formula & symmetry & system & theory & median phonon MFP for thermal transport [nm] \\
\hline
NiGeTaO6 & P42nm & at a temperature of 300 K & ML-r2SCAN+rVV10 & 41 \\
KRbSnTeS2 & C2/m & at 300 K & ML-r2SCAN+rVV10 & 7 \\
BiZn2O2(PO4) & Pnma & at a temperature of 300 K & ML-r2SCAN & 15 \\
HgCdS2 & R-3m & at a temperature of 300 K & ML-r2SCAN & 25 \\